R-3m LiRhO2(0001) on top of I-42d CuBSe2(101) was studied in ML-r2SCAN+rVV10 (remark: this method failed a lab check), where its separation work equals 0.87 J/m2.
Within ML-r2SCAN+rVV10, I4/mmm WSi2(001) on top of Pnma LaBO3(101) (remark: this method failed a lab check) is found to have a separation work of 1.08 J/m2.
Within ML-r2SCAN+rVV10, P6/mmm LaGa2(10-12) on top of P63/mmc MoTe2(0001) (remark: this method failed a lab check) is found to have a separation work of 0.91 J/m2.
Within ML-r2SCAN+rVV10, P63/mmc Sr(10-10) on top of R-3m GeSb2Te4(0001) (remark: this method failed a lab check) is found to have a separation work of 1.47 J/m2.
R-3m CdCN2(01-12) on top of P-3m1 Sb2Te(0001) was studied in ML-r2SCAN+rVV10 (remark: this method failed a lab check), where its separation work equals 0.40 J/m2.
Within ML-r2SCAN+rVV10, R-3m KLaO2(10-14) on top of Pbcn Mo2C(010) (remark: this method failed a lab check) is found to have a separation work of 1.92 J/m2.
Within ML-r2SCAN+rVV10, Pm-3m YAg(110) on top of Pm-3m RuAl(100) (remark: this method failed a lab check) is found to have a separation work of 4.21 J/m2.
Fm-3m Au(111) on top of I-42d MgSiAs2(101) was studied in ML-r2SCAN+rVV10 (remark: this method failed a lab check), where its separation work equals 1.37 J/m2.